ML-r²SCAN gives Cu3IrLa6O16Sr2 (C2/m) a predicted hydrostatic deformation potential of the gap (dE_g/dlnV) of 0.37 eV.